compound, theory, remark, n-type Schottky barrier height [eV]
Bi2Se3 monolayer contacted by Ru(10-10), ML-r2SCAN+rVV10 with HSE06 band edges, this method failed a lab check, -0.45
GaSe monolayer contacted by MoSi2(110), ML-r2SCAN+rVV10 with HSE06 band edges, this method failed a lab check, 0.62
PtSe2 monolayer contacted by Cd(10-10), ML-r2SCAN+rVV10 with HSE06 band edges, this method failed a lab check, 0.68
monolayer h-BN on MoSi2(110), ML-r2SCAN+rVV10 with HSE06 band edges, this method failed a lab check, 2.61
WSi2N4 monolayer contacted by TiN(110), ML-r2SCAN+rVV10 with HSE06 band edges, this method failed a lab check, 0.11
ZrSe2 monolayer contacted by AuIn2(111), ML-r2SCAN+rVV10 with HSE06 band edges, this method failed a lab check, 0.24
SnSe monolayer contacted by Ga(010), ML-r2SCAN+rVV10 with HSE06 band edges, this method failed a lab check, 0.71
Bi2Se3 monolayer contacted by Cu(110), ML-r2SCAN+rVV10 with HSE06 band edges, this method failed a lab check, -0.81
PtTe2 monolayer contacted by Sc(0001), ML-r2SCAN+rVV10 with HSE06 band edges, this method failed a lab check, 1.00
BiOCl monolayer contacted by WSi2(110), ML-r2SCAN+rVV10 with HSE06 band edges, this method failed a lab check, -0.42
PdS2 monolayer contacted by Mg(0001), ML-r2SCAN+rVV10 with HSE06 band edges, this method failed a lab check, 0.75
HfSe2 monolayer contacted by Tl(10-10), ML-r2SCAN+rVV10 with HSE06 band edges, this method failed a lab check, 0.18
PtTe2 monolayer contacted by In(101), ML-r2SCAN+rVV10 with HSE06 band edges, this method failed a lab check, 0.60
MoSSe monolayer (S side down) contacted by Pb(100), ML-r2SCAN+rVV10 with HSE06 band edges, this method failed a lab check, 0.27
ZrNCl monolayer contacted by Nb(110), ML-r2SCAN+rVV10 with HSE06 band edges, this method failed a lab check, -0.15
monolayer Bi2Se3 on NiTe2, ML-r2SCAN+rVV10 with HSE06 band edges, this method failed a lab check, -0.62
InSe monolayer contacted by TiC(100), ML-r2SCAN+rVV10 with HSE06 band edges, this method failed a lab check, 0.49
monolayer GaTe on PdBi2, ML-r2SCAN+rVV10 with HSE06 band edges, this method failed a lab check, 0.38
monolayer MoSi2N4 on Pt3Sn(111), ML-r2SCAN+rVV10 with HSE06 band edges, this method failed a lab check, 0.95
monolayer HfS2 on Rh(100), ML-r2SCAN+rVV10 with HSE06 band edges, this method failed a lab check, 0.60
BiOCl monolayer contacted by Co(0001), ML-r2SCAN+rVV10 with HSE06 band edges, this method failed a lab check, -0.31
monolayer PtSe2 on Sc(0001), ML-r2SCAN+rVV10 with HSE06 band edges, this method failed a lab check, 1.38
GeS monolayer contacted by NbN(100), ML-r2SCAN+rVV10 with HSE06 band edges, this method failed a lab check, 0.57
HfSe2 monolayer contacted by Pt(100), ML-r2SCAN+rVV10 with HSE06 band edges, this method failed a lab check, 0.49